| Compound | Symmetry | Method | Result |
|---|---|---|---|
| Y4Sn5Ge2 | P2/m | ML-r2SCAN meta-GGA | Re(ε) at 633 nm -4 |
| Pt$_{5}$Bi$_{5}$AgBa$_{3}$ | Imm2, #44 | ML-r2SCAN+rVV10 | atomisation energy per atom 4.4 eV per atom |